Surrogate-model predictions for real and hypothetical materials.

With ML-r²SCAN, we obtain for amorphous Zr53Si40Hf7 oxide (remark: a learned potential made the glass) a static dielectric constant ε0 of 13.